Estimates, from a fitted model

For each compound: ML-estimated lattice constant c [nm]; ML-estimated bulk modulus [GPa]
R-3c Cs2Te19Mo15, 1.310, 31.0
P4/mmm Zn0.22Co0.74P0.02Sb1.02, 0.676, 102
P63/mmc Hf0.85Zr0.15, 0.648, 106
OsBr4 (osmium(IV) bromide) (I41/amd), 0.993, 13.2
P6/mmm YbSi2Ru3, 0.3588, 193
P4/mmm Zn1.42Ru0.58, 0.823, 142
P6/mmm LaAlBi2, 0.719, 56